Machine-learned estimates follow: all values approximate what the named method would give, and none is a calculation or measurement. Some random noise has been added.

ML-DFT-HSE06 binding energy (positive if they attract) (between neutral defects) for Mn on Si's site next to S on Si's site in diamond cubic Si (Fd-3m): 2.46 eV.
Here the binding energy (neutral defects, positive if bound) for F substituting for Si complexed with a Ta interstitial in zinc-blende SiGe (F-43m, compositionally ordered alloy) is given by ML-DFT-HSE06 as 2.39 eV.
At the ML-DFT-HSE06 level, the pairing energy (energy released on pairing) for neutral defects for the In$_\text{Ge}$–Pt$_\text{Ge}$ pair in zinc-blende Si$_{0.5}$Ge$_{0.5}$ (ordered mixed crystal) is about 0.1 eV.
The ML-DFT-HSE06 functional places the trap binding energy (last interstitial only, all species neutral, positive if trapped) for the O_i defect held at a dopant-vacancy complex of composition Se2V in α-Ge at 1.96 eV.
Next is a monovacancy with one Sn and three Mg substituted in its first shell in Ge, where ML-DFT-HSE06 puts the total association energy (energy released when the vacancy and all dopants come together, all species neutral) at 4.1 eV.
The ML-DFT-HSE06 functional places the binding energy (energy cost of separating the pair) for neutral defects for Pt on Si's site next to interstitial Li in zinc-blende SiGe (F-43m, an ordered alloy) at 1.4 eV.
Our ML-DFT-HSE06 estimate of the binding energy (neutral defects, isolated defects minus complex) for the Zn$_{i}$-Nb$_{Si}$ associate in zinc-blende SiGe (F$\bar{4}$3m, modeled as an ordered alloy) is 2.87 eV.
If ML-DFT-HSE06 is used for the defect in α-germanium made by adding the Ti_i defect to a complex of one vacancy and one S on adjoining lattice sites, the resulting sequential binding energy (energy with which the preformed neutral cluster holds one further neutral interstitial) is about 3.19 eV.
The ML-DFT-HSE06 prediction for the binding energy of the complex (positive if bound) for neutral defects of a missing silicon atom paired with chromium incorporated on the germanium sublattice in zinc-blende SiGe (F-43m, chemically ordered alloy) is 2.0 eV.
If ML-DFT-HSE06 is used for a pair made of a substitutional manganese impurity and a silver interstitial (Mn$_\text{Si}$–Ag$_\text{i}$) in diamond cubic silicon, the resulting pairing energy (positive = bound) for neutral pair from neutral constituents is 1.5 eV.
If you need the cluster binding energy (isolated neutral vacancy and dopants minus the neutral cluster) for a vacant site bordered by two B and one As in substitutional positions in germanium, ML-DFT-HSE06 gives about 1.5 eV.
Property: binding energy of the complex (energy cost of separating the pair) for neutral defects; system: the Nb interstitial paired with Cu on the Ge site (Nbᵢ–Cu_Ge) in zinc-blende Si₀.₅Ge₀.₅ (F-43m, atomically ordered alloy); ML-DFT-HSE06 value: 2.4 eV.
